# Predictions of a model fitted to DFT for possibly hypothetical materials (not first-principles results)

TaB/CdTe(001) interface
functional: ML-DFT-r2SCAN
interface energy: 2.02 J/m²

YB12/AlGaSb2(001) interface
functional: ML-DFT-r2SCAN
interface energy: 1.34 J/m²

CoAl/F-terminated diamond(110) interface
functional: ML-DFT-r2SCAN
interface energy: -3.21 J/m²

ZrCr2/Ga2AsSb(110) interface
functional: ML-DFT-r2SCAN
interface energy: 0.05 J/m²

Zr3Si2/SiGe(110) interface
functional: ML-DFT-r2SCAN
interface energy: 0.84 J/m²

TaNi2 on Ga2AsP(110)
functional: ML-DFT-r2SCAN
interface energy: 0.95 J/m²

PtCoO2 on ZnO(0001)
functional: ML-DFT-r2SCAN
interface energy: -0.22 J/m²

TiIr3/Si(001) interface, with interfacial Zn
functional: ML-DFT-r2SCAN
interface energy: -0.01 J/m²

Pd5In3 on AlSb(001)
functional: ML-DFT-r2SCAN
interface energy: 0.26 J/m²

ScGa/BeTe(001) interface
functional: ML-DFT-r2SCAN
interface energy: -0.25 J/m²

TaSn2/AlGaSb2(110) interface
functional: ML-DFT-r2SCAN
interface energy: 0.85 J/m²

Sc3Si5/H-terminated diamond(111) interface
functional: ML-DFT-r2SCAN
interface energy: 0.27 J/m²

LaH2/3C-SiC(001) interface
functional: ML-DFT-r2SCAN
interface energy: 1.52 J/m²

PtIn2 on AlSb(110)
functional: ML-DFT-r2SCAN
interface energy: 0.56 J/m²

ErAs/F-terminated diamond(111) interface
functional: ML-DFT-r2SCAN
interface energy: -4.92 J/m²

NiSi/AlGaN2(10-10) interface
functional: ML-DFT-r2SCAN
interface energy: 1.62 J/m²